Rough figures, taken from calculations and perturbed at random.

For a system consisting of N substituting for O in zircon-type ZrSiO$_4$, the approximate PBE0 transition level ε(2+/+) measured from the VBM is 1.54 eV.
Approximate HSE06 predicts the transition level ε(+/0) measured from the VBM for Hf on Ge's site next to Si on Ge's site in alpha-quartz GeO2 (P3121) to be 0.3 eV.
System: a complex of a vacant Si site and Ge substituting for Si in 4H-carborundum (remark: Ge_Si–v_Si can rearrange into a lower defect); functional: approximate HSE06; transition level ε(2-/3-) measured from the VBM: 2.9 eV.
For a complex of As substituting for Si and As substituting for Si in zinc-blende Si$_{0.5}$Ge$_{0.5}$ (F$\bar{4}$3m, #216, compositionally ordered alloy) (remark: As_Si–As_Si(+2) can rearrange into a lower defect; As_Si–As_Si can rearrange into a lower defect), we find the approximate HSE06 transition level ε(2+/+) measured from the VBM to be 1.20 eV.
Within approximate r2SCAN, the transition level ε(+/0) measured from the VBM for Se on Si's site next to interstitial O in diamond cubic Si (Fd-3m) comes to about 0.73 eV.
For the transition level ε(2+/+) measured from the VBM for Se on Si's site next to a vacancy of Si in diamond cubic Si (Fd-3m) (remark: at or just beyond a band edge in HSE06), the approximate HSE06 value is -0.12 eV.
The approximate r2SCAN transition level ε(2+/+) measured from the VBM for a complex of Zr substituting for Hf and Sr substituting for Hf in hafnium(IV) oxide (HfO$_2$) (Pca2$_1$, #29) (remark: the host may rearrange around Sr_Hf–Zr_Hf(+2); the host may rearrange around Sr_Hf–Zr_Hf(+1)) is -0.15 eV.
The approximate r2SCAN value of the transition level ε(0/-) measured from the VBM for N substituting for O in rock-salt magnesium monoxide is 1.9 eV.
For a system consisting of Ge on Ga's site next to interstitial H in beta-Ga2O3 (C2/m), the approximate r2SCAN transition level ε(2+/0) measured from the VBM is about 2.55 eV.
